Estimates for ideal, clean interfaces

crystal	theory	remark	work of separation [J/m²]
P63/mmc ZrNi3(10-10)/Pm-3m MgPd(111)	ML-r2SCAN+rVV10	-	3.2
P63/mmc Hf(10-10)/Pnma YAlO3(100)	ML-r2SCAN+rVV10	this method failed a lab check: work of separation	2.52
R-3c NdAlO3(10-14)/I-43d Bi4Ge3O12(110)	ML-r2SCAN+rVV10	-	1.48
P63/mcm Ta5N6(10-10)/P4132 Ta3Al2C(100)	ML-r2SCAN+rVV10	-	4.15
Fd-3m Ag2MoO4(110)/P63/mmc BN(0001)	ML-r2SCAN+rVV10	-	0.41
Pmn21 AgCu2PS4(010)/P63/mmc BaAgP(11-20)	ML-r2SCAN+rVV10	-	0.82
P4132 Ta3Al2C(100) on Pmmn Cu3Al(001)	ML-r2SCAN+rVV10	-	3.37
Cmc21 WP2(021)/Im-3m K(110)	ML-r2SCAN+rVV10	-	1.51
Pm-3m Ti3AlN(100)/P-4m2 AlGaAs2(001) [zincblende (100)]	ML-r2SCAN+rVV10	this method failed a lab check: work of separation	2.19
Fm-3m Ir(110)/P63/mmc Ti3AlC2(0001)	ML-r2SCAN+rVV10	-	6.31
P6/mmm LaGa2(10-12)/Pm-3n Nb3Sn(100)	ML-r2SCAN+rVV10	-	2.89
P-3m1 MgBe2N2(0001)/P6322 BaAl2O4(0001)	ML-r2SCAN+rVV10	-	2.51
P6/mmm YSi2(10-10) on Im-3m Li(100)	ML-r2SCAN+rVV10	-	1.65
C2/m TaTe2(20-1)/P-3m1 TiTe2(0001)	ML-r2SCAN+rVV10	-	0.36
P63mc CdS(11-20)/Fm-3m NaBr(110)	ML-r2SCAN+rVV10	-	0.35
P63/mmc Ti(10-10)/P63/mmc Nb2AlC(0001)	ML-r2SCAN+rVV10	-	4.69